Predictions of a model fitted to DFT for known or invented materials:

At the ML-r2SCAN level, LiO2Tl (I4/mmm, #139) shows a predicted band gap of 0.54 eV. According to ML-r2SCAN+rVV10, the RuAl(110)/monolayer WSSe (Se side down) contact has an unrelaxed work of separation W_sep of 1.12 J/m2. According to ML-r2SCAN, a-SiO2/WO_x/a-HfO2 (3.6×10¹⁴ W atoms/cm² in the interlayer) (remark: a learned potential made the glass; this method failed a lab check; the HfO2 is largely crystalline) has a threshold voltage shift ΔV_th of -0.222 V. According to ML-r2SCAN, In6IrLa6Ru (C2/m, #12) has an E_f of -0.63 eV/atom.